# ML estimates for real and hypothetical materials

Compound & Symmetry & Theory & 11 component of the elastic stiffness tensor in Voigt notation [GPa] \\
\hline
Ag2MgSiSe2S2 & #5 & ML-r2SCAN & 78 \\
NiRhGe & #129 & ML-r2SCAN & 265 \\
Sn2TaGa3 & #194 & ML-r2SCAN & 152 \\
ErNiAl & #189 & ML-r2SCAN & 144 \\
Ca4Nb3Si & #123 & ML-r2SCAN & 92 \\
BaSr2Sb2 & I4/mmm & ML-r2SCAN+rVV10 & 54 \\
La4CuSe3 & #13 & ML-r2SCAN+rVV10 & 101 \\
Pd7ZnBi2Ge2 & #139 & ML-r2SCAN & 151 \\
SrCdHf2O6 & #26 & ML-r2SCAN & 303 \\
Sn2SbO6 & #136 & ML-r2SCAN & 248 \\
C4H14N2O11S2U & #15 & ML-r2SCAN+rVV10 & 49 \\
Ag(GeBr4)Br & #15 & ML-r2SCAN & 15 \\